ML estimates (not first-principles results)

Compound; Functional; Remark; Result
crystalline Y3Zr on amorphous Al2O3; ML-r2SCAN; "a learned potential made the glass; this method failed a lab check"; EWF 3.32 eV
junction between In0.375Ga0.625As and In0.25Al0.75As (substrate: InAs0.8125Sb0.1875(001)); ML-HSE06 + spin-orbit coupling; this method failed a lab check; conduction band offset Ec(In0.25Al0.75As) − Ec(In0.375Ga0.625As) 0.85 eV
cubic LiCl(100)/cubic BaSnO3(100) heterointerface, fit 4; ML-r²SCAN+rVV10 with HSE06 band edges; -; valence band offset Ev(LiCl) − Ev(BaSnO3) -0.20 eV
ZrCr2 deposited on ZnTe(001); ML-r2SCAN; -; energy per unit interface area 0.38 J m-2